At the ML-DFT-r2SCAN level, RhPt12Ga3 in P4/mmm shows a modulus of elasticity in shear of 74 GPa.
At the ML-r²SCAN+rVV10 level, BrInS (001) in P212121, no. 19 shows a VBM depth below vacuum of 7.3 eV.
According to ML-r²SCAN+rVV10, AgCa4N (130) in P4/m, no. 83 has a surface energy of 0.7 J m-2.
According to ML-r²SCAN+rVV10 with HSE06 band edges, the 1T-TaSe2/GaTe monolayer contact (remark: this method failed a lab check) has a φBn of 1.3 eV.
According to ML-DFT-HSE06, BaBiInO4 in Pca21, no. 29 has an ε_inf of 4.4.
At the ML-DFT-r2SCAN level, AgCrIr2 (100) in C2/m, no. 12 shows a surface energy of 1.7 J m-2.
According to ML-DFT-HSE06, melt-quenched amorphous La0.53Al0.33Si0.14O1.57 (remark: a learned potential made the glass) has an estimated gap with tail states of 5.3 eV.
According to ML-DFT-r2SCAN, K4BeGe3Te9As4 in P63/mmc has an ε(0) of 16.
At the ML-DFT-r2SCAN level, CaMn4P12 (100) in Im-3, no. 204 shows a workfunction of 4.7 eV.
At the ML-GW (G0W0@r²SCAN) level, Ba3CaSi2O8 in P-3m1 shows an estimated band-gap energy of 7.6 eV.
At the ML model of the study of adsorption in HSE06+D4 (starting from r²SCAN's structures) level, Mo5N2 (100) in C2/c, no. 15 shows an E_ads(Cl) from HSE06+D4 of -2.0 eV.
According to ML-DFT-r2SCAN, amorphous Zr74Ge22Ta4 (remark: a learned potential made the glass) has a ΔEf of -0.3 eV atom⁻¹.
At the ML-r²SCANh level, InLiMg2Sb4 in Pc, no. 7 shows an ε_inf of 13.
At the ML-r²SCAN+rVV10 level, R-3 La4Ti3O12(10-14) on P6/mmm AlB2(0001) (remark: this method failed a lab check) shows a work of separation of 1.6 J m-2.
According to ML-DFT-r2SCAN, Pt4SiSr2Zn3 in Cm, no. 8 has an estimated band-gap energy of 0.0 eV.
According to ML-r²SCAN+rVV10, Pt(001) on SrF2(111) (fluorite structure) (remark: this method failed a lab check) has a work of separation of 0.6 J m-2.